Formula  Symmetry  Theory  Effective mass of holes [m_e]
C16H16BrN3O4  P-1, #2  ML-r2SCAN+rVV10  10.2
Sr3In2As4  C2/c, #15  ML-r2SCAN+rVV10  0.310
C12H6Br4O4S  C2/c, #15  ML-r2SCAN+rVV10  5.6
La(SeO3)Cl  P2/m, #10  ML-DFT-r2SCAN  3.3